However they are worded, all statements below give machine-learned estimates of the named method's results, not calculations or measurements. Some random noise has been added.

Property: defect-pair binding energy (all species neutral, positive for attraction); system: the 1NN complex of the Mn_i defect with the N interstitial in bulk 2H-MoS2; estimated HSE06 value: 3.23 eV.
The table lists the estimated HSE06 binding energy (drop in energy from two distant neutral defects to one neutral pair) for the F-on-O substitution next to Al occupying one Cu site in Cu2O as 2.4 eV.
Next is a pair of adjacent defects in Cu2O comprising one Nb atom in place of a host Cu atom and Au at an interstitial site, where estimated HSE06 puts the binding energy (neutral pair relative to its separate neutral parts, positive if bound) at 2.8 eV.
When a single F adatom and an extra Ti atom on the monolayer on neighbouring sites in monolayer MoSe2 is treated with estimated HSE06, the neutral-pair binding energy is about 4.6 eV.
Using estimated HSE06, we find that the neutral-pair binding energy (positive when the pair is more stable than its separate neutral parts) for a defect pair in wurtzite ZnO with the Zn monovacancy next to the Fe interstitial is 5.6 eV.
Estimated HSE06 pair binding energy (neutral charge states, negative if unbound) for a defect pair in monolayer MoTe2 with an added W atom on top of the layer next to the Fe-on-Te substitution: 1.7 eV.
Result for the In-on-Ge substitution as a nearest neighbour of Sc at an interstitial site in quartz-type GeO2, estimated HSE06 level, pair binding energy (energy of the isolated neutral defects minus that of the neutral pair): 5.99 eV.
Estimated HSE06 puts the neutral-pair binding energy (positive when the pair is more stable than its separate neutral parts) for substitutional Sr on the Si site and an interstitial Cu atom side by side in SiO2 at 7.14 eV.
Property: neutral-state binding energy; system: a pair of adjacent defects in ZnO comprising the Ca_Zn substitutional defect and the Au interstitial; estimated HSE06 value: 0.08 eV.
When one Al atom in place of a host Zr atom paired with the Se_O substitutional defect at nearest-neighbour distance in Hf0.5Zr0.5O2 in hafnia's polar orthorhombic form, with Hf and Zr in alternate (001) planes is treated with estimated HSE06, the neutral complex binding energy is 1.8 eV.
The predicted binding energy (cost of moving the two defects far apart, all species neutral) for interstitial W directly beside an extra Hf atom between lattice sites in monoclinic HfO2, using estimated HSE06, is -0.64 eV.
Checked the estimated HSE06 pairwise binding energy for substitutional N on the P site with Pd on the In sublattice as its nearest neighbour in InP (F-43m) (remark: all defects neutral) and got 0.0 eV.
Property: binding energy (energy released when two neutral defects form a neutral pair); system: P on the La sublattice as a nearest neighbour of Co at an interstitial site in LaAlO3 (R-3c); estimated HSE06 value: about 2.49 eV.
For one Mo atom in an interstitial position and substitutional S on the N site in adjacent positions in the cubic BN lattice, the neutral-state binding energy at the estimated HSE06 level of theory is 1.6 eV.
If you need the pair dissociation energy (energy needed to split the neutral pair into isolated neutral defects) for a single Br atom replacing O immediately neighbouring a single N interstitial in rutile SnO2, estimated HSE06 gives 1.44 eV.
The estimated HSE06 number for the complex binding energy (sum of the two neutral formation energies minus that of the neutral pair) of the nearest-neighbour pair of Au substituting for W and one S atom adsorbed on the sheet in monolayer WS2 is 1.41 eV.
For a complex of the H_i defect and substitutional Ba on the Ge site at nearest-neighbour separation in GeO2 (P3121), the binding energy (drop in energy from two distant neutral defects to one neutral pair) expected from estimated HSE06 is 5.1 eV.
